Estimates from a network trained on simulations (not calculations):

With ML-HSE, we obtain for Mg2ThSiO6 in Fm-3m, cubic a predicted band gap of 5.3 eV. Calculations on Rb4Cu3Br10 in I4/mmm, tetragonal with ML-HSE yield a predicted band gap of 0.0 eV. With ML-HSE, we obtain for Cs2SrCaBi2 in P-4m2 a predicted band gap of 1.5 eV. With ML-HSE, we obtain for Ba3Ti2O6 in I4/mmm, tetragonal a predicted band gap of 0.0 eV. With ML-HSE06+D3, we obtain for CdPt17S36 in P2/m a predicted band gap of 0.8 eV. With ML-HSE, we obtain for Ag2ZnAuF6 in P-1, triclinic a predicted band gap of 2.4 eV. Calculations on LaYMo2O8 in I-4 with ML-HSE yield a predicted band gap of 1.6 eV. Calculations on cesium metatitanate in Cmcm, orthorhombic with ML-G0W0 with spin-orbit coupling yield a predicted band gap of 6.0 eV. Calculations on Gd4ErBiV6O24 in P4/nmm, tetragonal with ML-HSE (remark: 4f levels left out) yield a predicted band gap of 4.1 eV. Calculations on Ba5LaSe6 in C2/m with ML-HSE yield a predicted band gap of 0.0 eV. Calculations on NaLaHf2S6 in P-1, triclinic with ML-G0W0 with spin-orbit coupling yield a predicted band gap of 2.9 eV. With ML-HSE, we obtain for Ca6Ti3O11(OH)2 in P-1, triclinic a predicted band gap of 5.4 eV. With ML-HSE, we obtain for LaYI2F4 in Amm2, orthorhombic a predicted band gap of 4.1 eV. With ML-HSE, we obtain for Y2Ag3SbS6 in Pmmm, orthorhombic a predicted band gap of 0.9 eV. With ML-HSE, we obtain for tetraindium triselenide in C2/m, monoclinic a predicted band gap of 0.4 eV. With ML-HSE, we obtain for Gd2MgO4 in P-3m1, trigonal a predicted band gap of 5.1 eV.